Estimates, from a fitted model

For each compound: ML-estimated bandgap [eV]; ML-estimated formation energy [eV/atom]; ML-estimated rigidity [GPa]; ML-estimated volume per atom [Å³ per atom]; ML-estimated thermal conductivity [W/(m K)]
Si0.95Ge0.05O2 = 8.18, -3.08, 43, 12.86, 4.7
RbAlC2N4 = 5.05, -0.55, 19, 15.95, 3.5
Sr0.6Ca0.4NbNO2 = 2.07, -2.52, 90, 13.03, 2.4
NiO0.9S0.1 = 2.89, -1.19, 80, 9.61, 12
SrV2Co3H2O10 = 1.99, -1.98, 41, 11.38, 2.1
MnAsS = 1.18, -0.60, 41, 17.96, 4.6
RbEuTmSe3 = 2.09, -2.08, 22, 30.1, 1.5
Na3ScI6 = 2.88, -1.43, 6.8, 37.5, 0.68
Al0.05Ar0.95 = 12.00, -1.00, 2.2, 35.5, 3.2
Cu2PC4Cl5O12 = 2.71, -1.10, 8, 17.75, 2.3
Cs2AgVCl6 = 2.35, -1.74, 10, 27.6, 0.59
P5Se8 [P63/mmc] = 2.29, -0.14, 12, 25.5, 2.4
SiAl2S0.3O4.7 = 7.08, -3.26, 80, 11.33, 6.2
NaCo(SO4)2 = 2.82, -1.65, 32, 11.93, 2.9
Se3Bi4O4 = 0.83, -0.91, 23, 19.80, 1.1
Li3CaMnC3 [R-3] = 1.14, -0.17, 42, 12.36, 6.8
Pb0.8Sn0.45Se0.55Te0.2 = 0.36, -0.34, 18, 29.7, 0.61
SeC66 = 3.87, 0.03, 300, 6.87, 628
LiY0.7Dy0.3S2 = 3.43, -2.11, 32, 20.5, 2.3
Sb0.42Yb2S0.06Se2.94 = 1.16, -1.75, 28, 25.1, 0.75
Sm(InS2)3 = 1.11, -1.15, 29, 22.0, 1.0
In0.91Ga0.09As0.9P0.1 = 0.59, -0.30, 30, 27.2, 6.6
BaCuS3 = 1.23, -1.11, 19, 22.6, 0.9
Li3As0.8Mg0.2 = 1.88, -0.65, 29, 15.71, 9